- two-layer Sr3Cu2O4Br2: ML-r2SCAN+rVV10 (remark: this method failed a lab check) energy per unit area required to separate the layers 0.32 J/m^2
- two-layer Ag2BrCl(H2O): ML-r2SCAN+rVV10 (remark: this method failed a lab check) energy per unit area required to separate the layers 0.50 J/m^2
- bilayer ZrNI: ML-r2SCAN+rVV10 (remark: this method failed a lab check) energy per unit area required to separate the layers 0.26 J/m^2
- two-layer InS: ML-r2SCAN+rVV10 (remark: this method failed a lab check) energy per unit area required to separate the layers 0.24 J/m^2
- two-layer WS2: ML-r2SCAN+rVV10 (remark: this method failed a lab check) energy per unit area required to separate the layers 0.34 J/m^2
- bilayer AgC2N2H2Te2Br: ML-r2SCAN+rVV10 (remark: this method failed a lab check) energy per unit area required to separate the layers 0.31 J/m^2
- two-layer Ta4Co2PdSe12: ML-r2SCAN+rVV10 (remark: this method failed a lab check) energy per unit area required to separate the layers 0.34 J/m^2
- two-layer CrPSe3: ML-r2SCAN+rVV10 (remark: this method failed a lab check) energy per unit area required to separate the layers 0.29 J/m^2
- two-layer TiNbTe4: ML-r2SCAN+rVV10 (remark: this method failed a lab check) energy per unit area required to separate the layers 0.37 J/m^2
- two-layer Ta2CS2: ML-r2SCAN+rVV10 (remark: this method failed a lab check) energy per unit area required to separate the layers 0.38 J/m^2
- two-layer HfSnS: ML-r2SCAN+rVV10 (remark: this method failed a lab check) energy per unit area required to separate the layers 0.43 J/m^2
- bilayer ScCl3: ML-r2SCAN+rVV10 (remark: this method failed a lab check) energy per unit area required to separate the layers 0.16 J/m^2
- two-layer GaSnS3: ML-r2SCAN+rVV10 (remark: this method failed a lab check) energy per unit area required to separate the layers 0.27 J/m^2
- two-layer Cu3Te2O6I2: ML-r2SCAN+rVV10 (remark: this method failed a lab check) energy per unit area required to separate the layers 0.27 J/m^2
- two-layer V2Te2O7F2: ML-r2SCAN+rVV10 (remark: this method failed a lab check) energy per unit area required to separate the layers 0.79 J/m^2
- bilayer NiSeO3: ML-r2SCAN+rVV10 (remark: this method failed a lab check) energy per unit area required to separate the layers 0.34 J/m^2
- two-layer AgC6N6H4O2: ML-r2SCAN+rVV10 (remark: this method failed a lab check) energy per unit area required to separate the layers 0.26 J/m^2
- bilayer NbFeTe3: ML-r2SCAN+rVV10 (remark: this method failed a lab check) energy per unit area required to separate the layers 0.34 J/m^2
- two-layer VTe2: ML-r2SCAN+rVV10 (remark: this method failed a lab check) energy per unit area required to separate the layers 0.36 J/m^2
- two-layer LuSBr: ML-r2SCAN+rVV10 (remark: this method failed a lab check) energy per unit area required to separate the layers 0.22 J/m^2
- bilayer GeGaP2Se6: ML-r2SCAN+rVV10 (remark: this method failed a lab check) energy per unit area required to separate the layers 0.26 J/m^2
- two-layer TaTe2: ML-r2SCAN+rVV10 (remark: this method failed a lab check) energy per unit area required to separate the layers 0.41 J/m^2
- two-layer RhBrTe4: ML-r2SCAN+rVV10 (remark: this method failed a lab check) energy per unit area required to separate the layers 0.40 J/m^2
- bilayer MgBi2S4: ML-r2SCAN+rVV10 (remark: this method failed a lab check) energy per unit area required to separate the layers 0.30 J/m^2
- two-layer NbS2Br2: ML-r2SCAN+rVV10 (remark: this method failed a lab check) energy per unit area required to separate the layers 0.22 J/m^2
- bilayer Bi2Te3: ML-r2SCAN+rVV10 (remark: this method failed a lab check) energy per unit area required to separate the layers 0.30 J/m^2
- bilayer Sb2Se3: ML-r2SCAN+rVV10 (remark: this method failed a lab check) energy per unit area required to separate the layers 0.30 J/m^2
- bilayer CuBr: ML-r2SCAN+rVV10 (remark: this method failed a lab check) energy per unit area required to separate the layers 0.28 J/m^2
- two-layer SbAsO3: ML-r2SCAN+rVV10 (remark: this method failed a lab check) energy per unit area required to separate the layers 0.36 J/m^2
- bilayer LaYTe3: ML-r2SCAN+rVV10 (remark: this method failed a lab check) energy per unit area required to separate the layers 0.29 J/m^2
- bilayer Mg(OH)2(H2O): ML-r2SCAN+rVV10 (remark: this method failed a lab check) energy per unit area required to separate the layers 0.61 J/m^2
- two-layer SnBr2: ML-r2SCAN+rVV10 (remark: this method failed a lab check) energy per unit area required to separate the layers 0.21 J/m^2